# Values estimated by a neural network for known or invented materials (not simulated directly)

Crystal & Space group & System & Theory & Remark & Result \\
\hline
Rh(111)/LaPO$_4$(001) (monazite type) interface & - & - & ML-r²SCAN+rVV10 & this method failed a lab check & work of separation 0.95 J m⁻² \\
tetragonal Pd$_3$La$_4$BaS$_8$ & P4$_2$/mmc, No. 131 & - & ML-r²SCAN+rVV10 & - & predicted electronic band gap 0.13 eV \\
Ge$_{0.48}$Ta$_{0.35}$La$_{0.11}$Ti$_{0.06}$O$_{2.12}$ glass & - & - & an ML model of a learned potential & - & specific mass 5.11 g/cm³ \\
trigonal CGaGe & P3$_2$12, No. 153 & (10-10) facet & ML-r²SCAN & - & electron work function 4.42 eV \\